Source of all values: a machine-learned model estimating the named method's output, not calculations or measurements. Some random noise has been added.

With exchange and correlation described by surrogate HSE06, the binding energy Eb (positive if bound) for neutral defects for the (Ba_Ge–Zr_i) defect complex in α-quartz germanium dioxide (P3121, no. 152) is 7.7 eV.
The short answer is that the surrogate HSE06 E$_b$ (energy cost of separating the pair) for neutral defects for a Fe dopant on a Si site paired with a C vacancy in zinc-blende silicon carbide is about 3.16 eV.
Surrogate HSE06 puts the defect binding energy (pair and separate parts all uncharged, positive means bound) for a single hafnium atom replacing W and the S vacancy side by side in WS2 monolayer at about 0.6 eV.
For a system consisting of the Bi_Sb-O_Sb associate in gallium antimonide-I, the surrogate HSE06 binding energy Eb for neutral pair from neutral constituents (positive = bound) is 0.26 eV.
When interstitial vanadium paired with a Fe-on-Ge substitution in α-quartz GeO2 (P3_121, No. 152) is treated with surrogate HSE06, the complex binding energy for neutral pair from neutral constituents (positive means attraction) is 5.8 eV.
Going by surrogate HSE06, the binding energy (positive if they attract) (between neutral defects) for P on N's site next to Y on Si's site in beta-Si3N4 (P63/m) should be 2.15 eV.
The table lists the surrogate HSE06 binding energy Eb (positive = bound) for neutral pair from neutral constituents for interstitial F next to interstitial Mn in h-BN (P63/mmc) as 3.59 eV.
For a system consisting of the complex formed by a sulfur vacancy defect and chlorine in an interstitial position in molybdenite (MoS2) (P63/mmc, hexagonal), the surrogate HSE06 binding energy (positive if they attract) (between neutral defects) is 4.85 eV.
[surrogate HSE06] The E_bind (neutral defects, positive means attraction) for a complex of a sodium substitutional on silicon and an interstitial cobalt atom (Na_Si–Co_i) in 3C-SiC (F-43m, no. 216) is 2.93 eV.
The surrogate HSE06 value of the E_b for neutral defects (positive means attraction) for the (Hfᵢ–Cr_In) defect complex in bixbyite indium sesquioxide is 1.4 eV.
Surrogate HSE06 binding energy Eb for neutral defects (positive if bound) for the V_Ti–Co_Ti center in anatase titanium dioxide (I41/amd): -0.1 eV.
Using surrogate HSE06, we find that the binding energy (energy released when two neutral defects form a neutral pair) for a vacancy left by a missing Te atom directly beside the sodium-on-Te substitution in MoTe2 monolayer is 0.6 eV.
Applied to a bismuth–strontium defect pair (Bi_Si–Sr_Si) in 3C-SiC, surrogate HSE06 gives the binding energy (positive if they attract) (between neutral defects) as 1.8 eV.
The defect-pair binding energy that surrogate HSE06 assigns to an adsorbed manganese atom in the first coordination shell of the Si_W substitutional defect in WSe2 monolayer (remark: all defects neutral) is 4.4 eV.
The value we adopt for the surrogate HSE06 E_bind for neutral pair from neutral constituents (energy cost of separating the pair) of the Sr-Ta pair (Sr(Ge)–Ta(Ge)) in quartz-type GeO2 is 4.4 eV.
